Neural-network predictions for materials that may not exist.

ML-r2SCAN+rVV10 run on In2EuSe2S2 in Cccm finished: effective mass of electrons = 0.39 m₀
ML-r2SCAN run on Cu3Ni2V2 in C2/m finished: intraband plasma frequency = 2.69 eV
ML-HSE06 run on Cu2YKB2S6 in P1 finished: predicted bandgap energy = 3.00 eV
ML-r2SCAN run on Ba4Tb2ZnAu2 in I213 finished: intraband plasma frequency = 1.44 eV